# Surrogate-model predictions

Calculations on SrOsGe3 in I4mm with ML-r2SCAN yield a bulk resistivity at room temperature of 35.2 μΩ·cm.

Calculations on Nb3Te in P4/nmm with ML-r2SCAN yield a bulk resistivity at room temperature of 53 μΩ·cm.

With ML-r2SCAN, we obtain for Ta3Ni2Si in Fd-3m a bulk resistivity at room temperature of 246 μΩ·cm.

With ML-r2SCAN, we obtain for Al8Ga2Sr4Y3Zn11 in P-6m2 a bulk resistivity at room temperature of 34.8 μΩ·cm.

Calculations on SrScZrAs3 in P21/m with ML-r2SCAN yield a bulk resistivity at room temperature of 57 μΩ·cm.

With ML-PBEsol, we obtain for Nb2Se4Y in C2/m a bulk resistivity at room temperature of 143 μΩ·cm.

With ML-r2SCAN, we obtain for GaMnSi in Pnma a bulk resistivity at room temperature of 67 μΩ·cm.

Calculations on AgO2Pd in Pmm2 with ML-PBEsol yield a bulk resistivity at room temperature of 32.3 μΩ·cm.

With ML-PBEsol with spin–orbit coupling, we obtain for GaGeIr2Y in I4mm a bulk resistivity at room temperature of 18.1 μΩ·cm.

Calculations on IrZn2Sb in P63cm with ML-r2SCAN yield a bulk resistivity at room temperature of 45.7 μΩ·cm.

With ML-r2SCAN, we obtain for GeLaPt in Pnma a bulk resistivity at room temperature of 89 μΩ·cm.

With ML-r2SCAN, we obtain for Ta2N (tantalum heminitride) in P-3m1 a bulk resistivity at room temperature of 16.2 μΩ·cm.